Values estimated by a neural network for possibly hypothetical materials

We ran ML-r2SCAN on hexagonal C1 Mo2 Si3 Zr3 (10-10) (P63/mcm) and found that its WF is 4.6 eV. We ran ML-r²SCAN+rVV10 with HSE06 band edges on the CuBr(110) (F-43m)/BeS(110) (F-43m) heterojunction and found that its valence band step from BeS to CuBr is 1.3 eV.